Surrogate-model predictions

surrogate r2SCAN+rVV10 run on P-3m1 HfTe2(0001) on Cc Cu2GeSe3(010) (remark: this method failed a lab check: work of separation) finished: W_sep = 0.24 J/m^2
surrogate r2SCAN+rVV10 run on ThTe (100)/CsAgO (110) interface (remark: this method failed a lab check: work of separation) finished: W_sep = 2.85 J/m^2